Machine-learning estimates, not calculations

θ-alumina, complex of Cr in an interstitial position and a Li substitutional on Al; ML-predicted HSE06; binding energy of the complex (E$_F$ at the VBM, positive means attraction) 1.64 eV
low quartz (silica), complex of an Y substitutional on Si and a Ge substitutional on Si; surrogate HSE06; binding energy of the complex ((Ge$_\text{Si}$–Y$_\text{Si}$)$^{1+}$ from Ge$_\text{Si}^{0}$ + Y$_\text{Si}^{1+}$, positive means attraction) 0.28 eV